{"compound": "P63/mmc Co(10-10) on an I-42d CuBSe2(101) substrate", "method": "ML-r2SCAN+rVV10", "remark": "this method failed a lab check", "interfacial work of separation [J/m2]": 2.0}
{"compound": "(110)-oriented Ga1 In1 O4 Zn1 surface", "space_group": "Cmcm", "system": "from the bulk band edges", "method": "ML-r2SCAN meta-GGA", "ionisation energy [eV]": 6.4}